Approximate values: calculated results with some random noise added.

For Zr migration by the vacancy mechanism in Sc2O3 (Ia-3, bixbyite, on Sc's site, paired with a vacancy of Sc, charge -2), approximate hybrid DFT (HSE06) gives the 3D migration barrier as 3.38 eV.
When Cl on O's site next to Sr on Zr's site in monoclinic ZrO2 (P21/c) (remark: Cl_O–Sr_Zr(+1) has rearranged away from the named sites; the host may rearrange around Cl_O–Sr_Zr(+1)) is treated with approximate hybrid DFT (HSE06), the metastable donor ionization energy (+/0) is about 3.41 eV.
For reference, the approximate hybrid DFT (HSE06) triple acceptor level (2-/3-) above Ev for a complex of Ga on the Zr site and an O vacancy defect in monoclinic zirconia is 5.10 eV.
The transition level (0/2-) below Ec that approximate hybrid DFT (HSE06) assigns to a complex of antisite Si on the Hf sublattice and antisite Si on the Hf sublattice in zircon-type hafnium silicate is 3.37 eV.
